PuLi2Cs2S4 (C2/m) was studied in ML-r²SCAN+rVV10, where its heat of formation equals -1.69 eV/atom.

Pr5In2As4 (I4/mmm) was studied in ML-r2SCAN, where its heat of formation equals -1.36 eV/atom.

Bi9Cu10Y6I10 (R-3m) was studied in ML-r2SCAN, where its heat of formation equals -0.72 eV/atom.

In2Pd2Ba (P4/nmm) was studied in ML-r²SCAN+rVV10, where its heat of formation equals -0.67 eV/atom.